ScYLa14 (space group P4/mmm, No. 123) / ML-r2SCAN / bulk over shear modulus: 1.53
Al6Ba4O12S (space group I-43m, No. 217) / ML-r2SCAN / birefringence: 0.000
Nb3Cr3Ge8Pt2 (space group Pm, No. 6) / ML-r2SCAN / reflectance (633 nm): 52.1 %
Dy4MoTe3 (space group Cmmm, No. 65), point defect V_Te^{0} / ML-r²SCAN+rVV10 (remark: 4f moments left out) / change of the net moment by a vacancy: 0.001 μB
SnMgCa2 (space group Amm2, No. 38) / ML-r2SCAN / interband ε2 (5 eV): 4.43
ScGaCaSeS2 (space group Cmcm, No. 63) / ML-r2SCAN / hole Frohlich coupling: 1.40
Pt3Rh2Ru (space group P-62c, No. 190) / ML-r2SCAN / width of hyperbolic range: 0.000 eV
In4Al2Sb5As (space group I41/acd, No. 142) / ML-r²SCAN and r²SCAN+rVV10 / reflectance below the gap: 0.332
amorphous Ta27Zr25Al24Y24 oxide / ML-r²SCAN with HSE06's shift (remark: a learned potential made the glass; this method failed a lab check) / refractive index at 633 nm: 2.025
InHfSb2 (space group R-3m, No. 166) / ML-r²SCAN+rVV10 / least unscreened plasma energy over polarisations: 3.30 eV
ScLi3Rb2O4 (space group Ibam, No. 72) / ML-r²SCAN shifted to the HSE06 gap / direct absorption at 589 nm: 0.0 per μm
ordered SiTe1.5Se0.5 (space group Fdd2, No. 43), T = 300 K / ML-r²SCAN+rVV10 / lattice thermal conductivity (c): 0.50 W/(m K)